Neural-network predictions for possibly hypothetical materials

crystal, space group, system, functional, result
LiAgXeO₂, "R3m, #160", -, ML-DFT-r2SCAN, crystal binding energy relative to isolated atoms 2.85 eV/atom
LiCrTeO₆, "Cc, #9", for T = 300 K, ML-DFT-r2SCAN, lattice thermal conductivity 5.1 W m⁻¹ K⁻¹
La₂Zn₂Ge, "C2/m, #12", -, ML-DFT-r2SCAN, interband imaginary permittivity ε″ at 0.75 eV 33.4
K₂UO₂(SeO₃)₂, "P2₁/c, #14", -, ML-r²SCAN shifted to the HSE06 gap, double refraction for 589 nm light 0.088
Ba₃In₄Ga₄AgAu, "P4/mmm, #123", -, ML-DFT-r2SCAN, percentage of solar radiation absorbed by an opaque slab 37.3 %
Hf₂TiMnF₁₂, "Pnnm, #58", -, ML-r²SCAN+U and HSE06, refractive index (RI) 1.443
TiNbAu6, C2/m, -, ML-DFT-r2SCAN, R at λ = 650 nm 54.0 %
Ag6GeWTe8, P63mc, -, ML-DFT-r2SCAN, abs(dh) 0.60 pC/N
K₁₆SnSi₇Se₈S₁₆, "Cm, #8", -, ML-r²SCAN+rVV10, estimated hydrostatic deformation potential of the gap (dE_g/dlnV) -0.90 eV
SrNi₂V₂O₈, "R-3, #148", -, ML-r²SCAN+U shifted to the HSE06 gap, absorption threshold for vertical transitions at α = 1 μm⁻¹ 4.34 eV
Zr₆Be₁₂BN₁₇, "P2/c, #13", -, ML-DFT-HSE06, estimated smallest direct gap 2.51 eV
Cu2MgGeSe3Te, Cm, -, ML-r²SCAN shifted to the HSE06 gap, 589 nm absorption coefficient due to k-conserving transitions 17.2 per μm
MoAl₄Sb₄, "I4/m, #87", -, ML-DFT-r2SCAN, modulus of the electron spin polarization P(EF) 1.5 %
Ti₁₂In₉Si₃PdPb, "P4mm, #99", -, ML-DFT-r2SCAN, Pugh's ratio B/G 1.77
AgZnSbO₄, "Cm, #8", -, ML-DFT-r2SCAN, Fröhlich polaron coupling constant for holes 4.9
VCaO3, Fmmm, -, ML-r²SCAN + SOC, spin-splitting coefficient αCB 0.0000 eV Å